Surrogate-model predictions

* wurtzite BeO in P63mc, nearest-neighbour pair of a single W atom replacing Be and a single O interstitial: ML-predicted HSE06 (remark: shallow levels aren't counted) +2/+1 thermodynamic level (from VBM) 2.59 eV
* zinc-blende SiGe in F-43m, Cd on Si's site next to Mg on Si's site, an ordered alloy: ML-HSE06 (remark: shallow levels aren't counted) ε(-1/-2) − E_V 0.38 eV
* rutile SnO2, 1NN complex of Nb occupying one Sn site with C at a site normally held by O: surrogate HSE06 (remark: shallow levels aren't counted) location of ε(+3/0) above the valence band edge 2.16 eV
* sapphire (Al2O3), complex of the C-on-O substitution and the Lu-on-Al substitution at nearest-neighbour separation: ML-predicted HSE06 (remark: shallow levels aren't counted) E(+2/+1) − E_VBM 3.02 eV
* 4H-SiC, C_Si-Mn_i complex: ML-HSE06 (remark: shallow levels aren't counted) +3/+2 level, VBM-referenced 0.31 eV
* α-quartz SiO$_2$, defect pair of a vanadium interstitial and a silicon-on-oxygen antisite defect: surrogate DFT-HSE06 (remark: shallow levels aren't counted) (+3/+2) defect level above the top of the valence band 1.11 eV
* wurtzite AlN in P63mc, Li_Al-Cl_i complex: ML-estimated HSE06 (remark: shallow levels aren't counted) transition level above valence band (+1/0) 0.77 eV
* bixbyite In2O3 in Ia-3, complex of substitutional calcium on the indium sublattice and a vacancy on the indium site: ML-predicted HSE06 (remark: shallow levels aren't counted) transition level above valence band (-1/-4) 2.59 eV
* beta-Ga2O3 in C2/m, Na_Ga-Be_i complex: estimated HSE06 (remark: shallow levels aren't counted) +2/+1 level, VBM-referenced 0.32 eV
* diamond, Mn at an interstitial site with interstitial H as its nearest neighbour: ML-predicted HSE06 (remark: shallow levels aren't counted) +1/0 level relative to the VBM 3.32 eV
* Hf0.5Zr0.5O2 in hafnia's polar orthorhombic form, with Hf and Zr in alternate (001) planes, single Fe atom replacing Zr in the first coordination shell of substitutional La on the Zr site: ML-HSE06 (remark: shallow levels aren't counted) thermodynamic charge transition level (+2/+1) from the valence band 0.41 eV
* crystalline InGaZnO4, with Ga and Zn ordered in rows, one B atom in place of a host In atom and the Be-on-Zn substitution on neighbouring sites: surrogate HSE06 (remark: shallow levels aren't counted) +2/+1 charge-state transition energy above the VBM 0.16 eV
* m-HfO2, nearest-neighbour pair of the O_Hf substitutional defect and one Be atom in an interstitial position: surrogate HSE06 (remark: shallow levels aren't counted) +1/0 charge-state transition energy above the VBM 2.52 eV
* orthorhombic Si2N2O, complex of As on the N site and a F_O substitution: ML-HSE06 (remark: shallow levels aren't counted) transition level above valence band (+1/-1) 3.7 eV
* rutile TiO2, single Al atom replacing Ti next to substitutional Cu on the Ti site: surrogate HSE06 (remark: shallow levels aren't counted) -2/-3 thermodynamic level (from VBM) 1.33 eV
* CaF2 in Fm-3m, 1NN complex of an interstitial Cr atom with Ge substituting for Ca: ML-estimated HSE06 (remark: shallow levels aren't counted) ε(+3/+2) referenced to the valence band edge 3.95 eV
* wurtzite ZnO, La on the Zn sublattice next to one Cu atom in an interstitial position: ML-HSE06 (remark: shallow levels aren't counted) +3/+2 thermodynamic level (from VBM) 0.34 eV
* cubic Y2O3 in Ia-3, S substituting for O in the first coordination shell of an extra H atom between lattice sites: estimated HSE06 (remark: shallow levels aren't counted) +1/-1 level relative to the VBM 3.58 eV
* 2H-WSe2 in P63/mmc, complex of B replacing a W atom and an extra, interstitial Cu atom: estimated HSE06 (remark: shallow levels aren't counted) location of ε(0/-1) above the valence band edge 0.26 eV
* bulk 2H-MoS2, P on S's site next to Y on Mo's site: estimated HSE06 (remark: shallow levels aren't counted) position of the -2/-3 level above the VBM 1.13 eV
* tetragonal SrTiO3, As atom occupying an O site paired with W on the Sr site: surrogate HSE06 (remark: shallow levels aren't counted) transition level above valence band (+7/+5) 1.4 eV
* wurtzite GaN, Cd_Ga-Lu_Ga pair: surrogate HSE06 (remark: shallow levels aren't counted) 0/-1 level, VBM-referenced 0.5 eV
* rock-salt MgO, nearest-neighbour pair of one Al atom in place of a host Mg atom and Ti occupying one Mg site: surrogate HSE06 (remark: shallow levels aren't counted) transition level above valence band (+1/0) 6.47 eV
* zinc-blende AlAs in F-43m, nearest-neighbor pair of scandium in place of one aluminum atom and iron substituting for aluminum: ML-predicted HSE06 (remark: shallow levels aren't counted) E(+1/0) − E_VBM 0.06 eV
* m-ZrO2, Zr vacancy in the first coordination shell of an extra Ni atom between lattice sites: surrogate HSE06 (remark: shallow levels aren't counted) thermodynamic -2/-3 level above the valence band 3.33 eV
* bixbyite Sc2O3, Cl_O-W_Sc complex: estimated HSE06 (remark: shallow levels aren't counted) thermodynamic +1/0 level above the valence band 4.6 eV
* β-Si3N4, single Si atom replacing N paired with the P-on-N substitution at nearest-neighbour distance: ML-predicted HSE06 (remark: shallow levels aren't counted) +2/+1 charge-state transition energy above the VBM 0.68 eV
* germanium, one Co atom in place of a host Ge atom and the Bi-on-Ge substitution side by side: ML-predicted HSE06 (remark: shallow levels aren't counted) +1/0 charge-state transition energy above the VBM 0.12 eV
* fluorite CeO2, I_O-H_i pair: ML-HSE06 (remark: shallow levels aren't counted) energy of the +6/+4 transition above the valence band top 0.15 eV
* hafnon, HfSiO4, one Y atom in place of a host Hf atom and Ga on the Hf sublattice side by side: ML-estimated HSE06 (remark: shallow levels aren't counted) (+1/0) level measured from the valence band maximum 0.22 eV
* Cu2O in Pn-3m, single C atom replacing O next to the C_O substitutional defect: ML-HSE06 (remark: shallow levels aren't counted) location of ε(+2/+1) above the valence band edge 0.06 eV